Surrogate-model predictions

| compound | symmetry | system | method | migration barrier [eV] |
|---|---|---|---|---|
| zincblende GaAs | F-43m, cubic | Cr_i migration, q = +2 | surrogate DFT-HSE06 | 0.76 |
| MgO | Fm-3m | Se migration by the vacancy mechanism, rock-salt, on O's site, paired with a vacancy of O, charge +2 | ML-DFT-r2SCAN | 2.89 |
| bixbyite Y2O3 | Ia-3, cubic | Cl_i migration, q = +3 | estimated DFT-r2SCAN | 1.96 |
| zincblende AlAs | F-43m, cubic | As-vacancy-assisted migration of As-site O, q = +2 | ML-predicted DFT-r2SCAN | 2.57 |